Estimated by a model fitted to DFT

{"compound": "Pm-3m VIr3(110) on Pnnm NiSb2(101)", "method": "surrogate r²SCAN+rVV10", "work of interfacial separation [J/m2]": 2.99}
{"compound": "Pnma MoGe2(001) on Im-3m Na(100)", "method": "surrogate r²SCAN+rVV10", "work of interfacial separation [J/m2]": 1.56}
{"compound": "rhombohedral MgPSe3(0001)/B1 NaI(100)", "method": "surrogate r²SCAN+rVV10", "work of interfacial separation [J/m2]": 0.21}
{"compound": "tetragonal AlInP2(112) [zincblende (110)]/monoclinic Ba3As14(010)", "method": "surrogate r²SCAN+rVV10", "work of interfacial separation [J/m2]": 0.64}
{"compound": "rhombohedral RbYS2(11-20)/rhombohedral CaMgC2O6(10-14)", "method": "surrogate r²SCAN+rVV10", "work of interfacial separation [J/m2]": 0.55}
{"compound": "α-Al(100)/perovskite PrScO3(001)", "method": "surrogate r²SCAN+rVV10", "remark": "this method failed a lab check: work of separation", "work of interfacial separation [J/m2]": 1.48}
{"compound": "tetragonal CuAl2(101)/cubic ScPd3(100)", "method": "surrogate r²SCAN+rVV10", "work of interfacial separation [J/m2]": 3.67}
{"compound": "Pnnm FeP2(010) on P3221 SiO2(10-11)", "method": "surrogate r²SCAN+rVV10", "work of interfacial separation [J/m2]": 1.66}
{"compound": "fluorite-type NiSi2(111)/L12 HfIr3(100)", "method": "surrogate r²SCAN+rVV10", "work of interfacial separation [J/m2]": 4.83}
{"compound": "hexagonal Tm(0001)/Chevrel-phase Mo3Te4(10-11)", "method": "surrogate r²SCAN+rVV10", "work of interfacial separation [J/m2]": 2.49}
{"compound": "rhombohedral TlBiTe2(0001)/cubic AlP(111)A", "method": "surrogate r²SCAN+rVV10", "work of interfacial separation [J/m2]": 0.34}
{"compound": "Ta2C(01−12) (anti-CdI2 type) covered by CoAl(110)", "method": "surrogate r²SCAN+rVV10", "remark": "this method has passed no lab check, and failed one on pairs that react", "work of separation (WoS) [J/m2]": 3.57}